Machine-learning estimates (not calculations)

Crystal & Space group & Functional & Remark & Estimated direct gap E$_g$,dir with spin-orbit coupling included [eV] \\
\hline
RbNaPbSe2 & C2/m & ML-r2SCAN+rVV10 & - & 1.58 \\
cesium cadmium triiodide & Ima2 & ML-r2SCAN+rVV10 & - & 2.76 \\
B2 Ca1 Hf1 S6 & R$\bar{3}$ & ML-r2SCAN & - & 2.30 \\
Mg1 O9 Ra3 Ti1 W1 & P1 & ML-HSE06 & - & 4.28 \\
Br9 Lu2 Rb3 & P$\bar{3}$m1 & ML-r2SCAN+rVV10 & - & 4.34 \\
Al1 La1 O6 Te1 & P$\bar{3}$1c & ML-HSE06 & - & 5.73 \\
Cl5 Dy1 Tl2 & Pnma & ML-HSE06 & 4f levels left out & 4.37 \\
Li2ZnN2H2 & Pbcn & ML-r2SCAN & - & 2.30 \\
KZr2(AsO4)3 & I4122 & ML-HSE06 & - & 6.14 \\
Li1 Na1 Sc10 Te16 & F$\bar{4}$3m & ML-r2SCAN+rVV10 & - & 0.77 \\
Mg1 Se2 Zn1 & P$\bar{4}$m2 & ML-HSE06 & - & 2.79 \\
Br1 H2 Rb1 Se1 & Pmma & ML-r2SCAN+rVV10 & - & 4.04 \\
Ca3GaSb3 & Pnma & ML-r2SCAN+rVV10 & - & 0.15 \\
Fr3H2I & P-3m1 & ML-HSE06 & - & 3.32 \\
Al3 C3 Y1 & P6$_3$/mmc & ML-GW (G0W0 from HSE06) & - & 1.94 \\
Cl6 Hf1 Mg1 & P$\bar{3}$1c & ML-HSE06 & - & 5.44 \\